formula; method; remark; result
Hg0.375Cd0.625S0.0625Se0.9375/AlSb heterojunction, coherently strained to (110)-oriented In0.75Al0.25P0.9375Sb0.0625; ML-HSE06 + spin-orbit coupling; this method failed a lab check; VBM of Hg0.375Cd0.625S0.0625Se0.9375 relative to AlSb -0.95 eV
GaAs1−xSbx (x = 0.875)/In0.875Ga0.125As0.5625Sb0.4375 heterojunction, coherently strained to (001)-oriented InAs; ML-HSE06 + spin-orbit coupling; this method failed a lab check; VBM of GaAs0.125Sb0.875 relative to In0.875Ga0.125As0.5625Sb0.4375 0.13 eV
InxAl1−xAs (x = 0.625)/Al0.125Ga0.875As0.1875Sb0.8125 heterojunction, coherently strained to (001)-oriented AlAs0.9375Sb0.0625; ML-HSE06 + spin-orbit coupling; this method failed a lab check; VBM of In0.625Al0.375As relative to Al0.125Ga0.875As0.1875Sb0.8125 -0.89 eV
ZnSe/Al0.375Ga0.625As0.9375Sb0.0625 heterojunction, coherently strained to (110)-oriented ZnS0.5Te0.5; ML-HSE06 + spin-orbit coupling; this method failed a lab check; VBM of ZnSe relative to Al0.375Ga0.625As0.9375Sb0.0625 -0.91 eV
InxAl1−xP (x = 0.25)/AlxGa1−xAs (x = 0.1875) heterojunction, coherently strained to (110)-oriented AlAs; ML-HSE06 + spin-orbit coupling; this method failed a lab check; VBM of In0.25Al0.75P relative to Al0.1875Ga0.8125As -0.73 eV
InxGa1−xAs (x = 0.1875)/Si1−xGex (x = 0.40625) heterojunction, coherently strained to (110)-oriented GaAs; ML-HSE06 + spin-orbit coupling; this method failed a lab check; VBM of In0.1875Ga0.8125As relative to Si0.59375Ge0.40625 -0.07 eV
In0.9375Al0.0625As0.5625P0.4375/GaAs1−xPx (x = 0.5) heterojunction, coherently strained to (001)-oriented InP; ML-HSE06 + spin-orbit coupling; this method failed a lab check; VBM of In0.9375Al0.0625As0.5625P0.4375 relative to GaAs0.5P0.5 -0.19 eV
InxGa1−xAs (x = 0.875)/GaAs1−xSbx (x = 0.875) heterojunction, coherently strained to (001)-oriented GaSb; ML-HSE06 + spin-orbit coupling; this method failed a lab check; VBM of In0.875Ga0.125As relative to GaAs0.125Sb0.875 -0.49 eV